Machine-learning estimates (not first-principles results)

Within ML-r2SCAN+rVV10, P4/mmm NbIr(101) on Fm-3m Mg2Ge(111) (remark: this method failed a lab check) is found to have a work per unit area to separate the interface into two free surfaces of 2.03 J m⁻².